Estimates, from a fitted model

# ML-estimated polycrystalline shear modulus [GPa]; ML-estimated thermal conductivity [W/(m K)]; ML-estimated average volume per atom [Å³]
Y3Ge2 (yttrium germanide), 51 2.03 24.7
CaWO3 (calcium tungsten oxide), 80 4.85 11.93
Ta0.85Ti0.15C0.94 (tantalum titanium carbide), 220 37.9 10.95
SrDy2B2O7, 56 2.40 12.29
Ta2MnNb2Cr4O17, 90 2.48 11.07
Mn2PtB2 (manganese platinum boride), 90 15.0 10.29
Co-Al compound Co2Al (I4/mcm), 71 25.9 11.74
Mg1.98Zn0.02Si0.49Sn0.5Bi0.01, 39 3.48 23.6
sulfur tetrachloride (SCl4), 4.2 1.33 28.2
P-62m SrAs, 24 2.13 30.7
PbI4, 5.6 0.454 44.2
Cmc21 Si2OF2, 14 3.09 16.45
YbAgAs2S5, 17 0.99 21.7
cadmium germanium nitride (CdGeN2), 76 21.0 13.06
Al2Fe3Ge3O12, 80 4.10 10.03
WSe2O9, 19 2.84 14.32
Pt-Al-Cu compound PtAlCu2, 60 64 13.10
KZnSb2Pd2, 21 22.8 23.8
TiZnNi2P2, 73 2.93 12.99
Sr2ScMnPO3, 52 2.37 15.93
Au-Mo-Hf compound AuMoHf, 77 24.8 17.84
PF3, 3.7 1.72 17.53
Sr3MgSn4O12 (strontium magnesium tin oxide), 90 3.20 12.56
SnRuF7 (tin ruthenium fluoride), 18 2.70 13.74
V2Sn0.3As0.7C, 90 14.9 12.34
NaSr0.01Ca0.99VO4, 35 3.49 13.85
Ge0.8Ga0.2, 37 20.6 21.6
NaGe2BO6, 48 3.56 11.47
Hf0.94Ti0.06O2 (hafnium titanium oxide), 100 4.64 11.40
Ti2P12W, 80 5.8 15.63
Li2Mg5As4 (lithium magnesium arsenide), 37 5.3 21.3
IrS0.06Se1.94, 47 5.1 19.18